Estimates, from a fitted model

# ML-estimated shear modulus [GPa]; ML-estimated T_m [K]; ML-estimated ΔH_f [eV/atom]; ML-estimated bulk modulus [GPa]
Al3 B5 Ba3 O15 is 30, 1523, -3.12, 70
Co2Sn0.34MnSb0.66 is 75, 1454, -0.19, 162
Al1 Cu2 V1 is 58, 1317, -0.11, 136
Cu1 Ga2 O4 is 70, 1599, -1.85, 181
SnNi2 is 50, 1326, -0.23, 156
Br2 O4 Sr1 is 17, 761, -1.00, 36.5
Ti2Hf3 is 46, 1931, -0.03, 102
Al1 Co1 Pr1 (No. 189) is 31, 1226, -0.38, 72
Co0.2Ba0.8F2 is 27, 1328, -3.77, 57
As1 Cr2 O8 Ta1 is 100, 1903, -2.32, 162
Co1 Mo1 Zr1 is 55, 1692, -0.22, 176
TbTiNbO6 is 69, 2015, -3.37, 151
Cu6 Pb5 is 23, 741, 0.05, 65
Al2 Er2 O7 Sr1 is 110, 2063, -3.66, 183
Pd6Sn5 is 38, 1128, -0.58, 120
Tb3 Tm2 is 24, 1571, -0.08, 41.8